Estimates, from a fitted model

Table. ML-estimated θ_D [K].
Se2Ge0.98Si0.02 (Fm-3m) 180
Pd4Sr3 210
YbPt2P2 230
Mg2Sc2Ga5Rh4 340
Na3NiH5 420
K(PdTe)2 160
TaReSi0.8Sn0.2 300
Mg3LaHf4O12 500